Surrogate-model predictions

compound  space group  system  functional  remark  result
alpha-quartz GeO2  P3121  Cl_i-K_i pair  estimated HSE06  shallow levels aren't counted  CBM-referenced depth of ε(+1/0) 2.78 eV
anatase TiO2  -  Na substituting for Ti next to a Zn atom occupying a Ti site  ML-predicted HSE06  shallow levels aren't counted  depth of the 0/-1 level below the CBM 2.51 eV
orthorhombic Si2N2O  -  V_O-H_i pair  estimated HSE06  shallow levels aren't counted  +3/+1 thermodynamic level below the CBM 6.48 eV
HfO2  Pca21  substitutional Ca on the Hf site paired with the C-on-O substitution at nearest-neighbour distance  ML-predicted HSE06  shallow levels aren't counted  -2/-3 level below the conduction band minimum 2.33 eV
wurtzite AlN  -  Nb on Al's site next to interstitial K  ML-HSE06  shallow levels aren't counted  energy of the 0/-1 transition below the conduction band bottom 0.75 eV
diamond  -  nearest-neighbour pair of interstitial K and a single Ge atom replacing C  ML-HSE06  shallow levels aren't counted  transition level below conduction band (+1/-1) 0.04 eV
alpha-quartz SiO2  P3221  N on O's site next to Zn on Si's site  surrogate HSE06  shallow levels aren't counted  transition level below conduction band (+2/+1) 6.66 eV
hafnon (HfSiO4)  -  complex of substitutional Ga on the O sublattice and a vacant O site  estimated HSE06  shallow levels aren't counted  energy of the +3/+2 transition below the conduction band bottom 4.68 eV
C-type Y2O3  -  Mg_Y-V_O complex  ML-HSE06  shallow levels aren't counted  energy of the +1/0 transition below the conduction band bottom 1.96 eV
h-BN  -  phosphorus at a nitrogen site paired with substitutional phosphorus on the nitrogen sublattice  ML-estimated HSE06  shallow levels aren't counted  charge transition level (+2/+1) below the conduction band minimum 4.62 eV
rutile SnO2  P42/mnm  Sb at a site normally held by Sn immediately neighbouring an extra Mn atom between lattice sites  ML-HSE06  shallow levels aren't counted  charge transition level (+4/+3) below the conduction band minimum 1.98 eV
monoclinic ZrO2  -  nearest-neighbor pair of interstitial F and Ba on the Zr site  surrogate HSE06  shallow levels aren't counted  distance of the -1/-3 level below the conduction band 2.93 eV
Hf0.5Zr0.5O2 in hafnia's polar orthorhombic form, with Hf and Zr in alternate (001) planes  -  complex of an extra, interstitial C atom and interstitial Co  ML-HSE06  shallow levels aren't counted  +6/+5 level below the conduction band minimum 3.64 eV
rhombohedral LaAlO3  -  complex of Be at an Al site and Ca in place of one La atom  ML-estimated HSE06  shallow levels aren't counted  0/-1 level below the conduction band minimum 4.5 eV
wurtzite ZnO  P63mc  nearest-neighbour configuration of As occupying one Zn site and the Y_Zn substitutional defect  ML-predicted HSE06  shallow levels aren't counted  +2/+1 thermodynamic level below the CBM 0.15 eV
wurtzite GaN  -  nearest-neighbour pair of S on the N sublattice and Sr substituting for Ga  surrogate HSE06  shallow levels aren't counted  CBM-referenced depth of ε(+1/0) 2.81 eV